# ML estimates (not simulated directly)

With ML-r2SCAN+rVV10, we obtain for monoclinic BiLa<sub>6</sub>Te<sub>3</sub>S<sub>2</sub> [C2/m] a 400–700 nm absorption cross section per volume of a sphere in water in the small-particle limit of 14.3 μm²/μm³.
Calculations on tetragonal Ir<sub>3</sub>PtLa<sub>2</sub>As<sub>4</sub> [P-4m2] with ML-r²SCAN yield a 400–700 nm absorption cross section per volume of a sphere in water in the small-particle limit of 14.9 μm²/μm³.
Calculations on monoclinic Sn<sub>2</sub>Cd<sub>3</sub>Sc<sub>2</sub> [C2/m] with ML-r²SCAN yield a 400–700 nm absorption cross section per volume of a sphere in water in the small-particle limit of 13.3 μm²/μm³.
With ML-r²SCAN, we obtain for cubic InVRu<sub>2</sub> [Fm-3m] a 400–700 nm absorption cross section per volume of a sphere in water in the small-particle limit of 6.42 μm²/μm³.
Calculations on Nb6NiY [Pm-3] with ML-r²SCAN yield a 400–700 nm absorption cross section per volume of a sphere in water in the small-particle limit of 11.6 μm²/μm³.
With ML-r²SCAN, we obtain for Mg5NiPt6 [Immm] a 400–700 nm absorption cross section per volume of a sphere in water in the small-particle limit of 17.0 μm²/μm³.
Calculations on tetragonal In<sub>2</sub>Ga<sub>3</sub>GeAu<sub>16</sub> [P4<sub>2</sub>/mcm] with ML-r²SCAN yield a 400–700 nm absorption cross section per volume of a sphere in water in the small-particle limit of 18.1 μm²/μm³.
With ML-r²SCAN, we obtain for monoclinic V<sub>2</sub>TiScC<sub>3</sub> [Cm] a 400–700 nm absorption cross section per volume of a sphere in water in the small-particle limit of 14.9 μm²/μm³.
Calculations on Sc8Be3Al24GaGe8 [R-3m] with ML-r²SCAN yield a 400–700 nm absorption cross section per volume of a sphere in water in the small-particle limit of 9.6 μm²/μm³.
With ML-r²SCAN, we obtain for cubic GaY<sub>4</sub>S<sub>3</sub> [Pm-3m] a 400–700 nm absorption cross section per volume of a sphere in water in the small-particle limit of 26.4 μm²/μm³.
With ML-r²SCAN, we obtain for La3InRu3Sn2 [P-62m] a 400–700 nm absorption cross section per volume of a sphere in water in the small-particle limit of 14.6 μm²/μm³.
With ML-r²SCAN, we obtain for tetragonal Ni<sub>7</sub>MnAs<sub>2</sub> [I4/mmm] a 400–700 nm absorption cross section per volume of a sphere in water in the small-particle limit of 16.9 μm²/μm³.
With ML-r²SCAN, we obtain for triclinic Ni<sub>4</sub>Mn<sub>2</sub>Zr<sub>3</sub> [P-1] a 400–700 nm absorption cross section per volume of a sphere in water in the small-particle limit of 13.3 μm²/μm³.
With ML-r²SCAN, we obtain for Zr4Mn3V2Ru15 [Pbca] a 400–700 nm absorption cross section per volume of a sphere in water in the small-particle limit of 8.52 μm²/μm³.
With ML-r²SCAN, we obtain for tetragonal Mg<sub>5</sub>SiSb [P4/mmm] a 400–700 nm absorption cross section per volume of a sphere in water in the small-particle limit of 10.3 μm²/μm³.
With ML-r²SCAN, we obtain for tetragonal ordered Ta<sub>0.5</sub>Nb<sub>0.5</sub>Au [P4/mmm] a 400–700 nm absorption cross section per volume of a sphere in water in the small-particle limit of 16.1 μm²/μm³.